Rough figures, taken from calculations and perturbed at random

bixbyite Sc2O3, interstitial titanium diffusion, q = +2, unpaired electrons: 2
functional: approximate r²SCAN
migration barrier (in all three dimensions): 1.35 eV

bixbyite In2O3, interstitial tantalum diffusion, q = +5
functional: approximate r²SCAN
remark: In r2SCAN a form with the displaced host atom further from the guest, or the host further rearranged, lies up to 1.2 eV below the lowest compact form
migration barrier (in all three dimensions): 1.39 eV